Q: What does ML-r2SCAN give for Sr4PtAu3 (Pmm2)?
A: The 12 component of the elastic stiffness tensor in Voigt notation is 35 GPa.

Q: What does ML-r2SCAN+rVV10 give for the A-type sesquioxide-type La2O3 (0001)–Sb (0001) interface (remark: this method failed a lab check)?
A: The work of adhesion (limited to the metal's work of cohesion) is 0.32 J/m2.

Q: What does ML-r2SCAN give for AlAg6Ga (Pmm2)?
A: The interband contribution to ε_2 at 1.25 eV is 22.

Q: What does ML-r2SCAN give for Hf6ON2 (P-31m) (remark: probably metallic, and in good metals electrons carry most of the heat)?
A: The glass limit of κ_lat is 0.9 W m-1 K-1.